Estimates, from a fitted model

Columns: ML-estimated ΔH_f [eV/atom]; ML-estimated mean atomic volume [Å³]; ML-estimated Young modulus [GPa]; ML-estimated characteristic Debye temperature [K]
SrMn(CO3)2: -2.2 11.9 90 440
Sm5Y3: -0.05 33 50 180
MgRu (Pm-3m): -0.01 15.6 140 360
LuSn2: -0.57 25 100 230
TbCoTe3 (Pnma): -0.9 25 74 210
AlTlTe2: -0.52 31 36 150
ScBr3: -2.0 30 26 170
K2S4Si: -1.2 27 23 220